# Learned estimates of DFT results for possibly hypothetical materials (not calculations)

| Compound | Symmetry | Theory | Average volume per atom [Å³ per atom] |
|---|---|---|---|
| SrMg2S3 | Cmc21 | ML-hybrid DFT (HSE06) | 24.7 |
| copper arsenide Cu$_{5}$As$_{3}$ | Pmm2, no. 25 | ML-r2SCAN+rVV10 | 14.8 |